Properties predicted by machine learning for materials that may not exist (not calculations)

formula  theory  interface energy [J/m²]
TiOs/gallium phosphide (100) stack  ML-DFT-r2SCAN  1.1
YIr2/germanium (100) stack  ML-DFT-r2SCAN  0.4
erbium monosilicide/aluminum phosphide (001) stack  ML-DFT-r2SCAN  0.0
Pt3Ga/Ga2AsSb (001) stack  ML-DFT-r2SCAN  0.1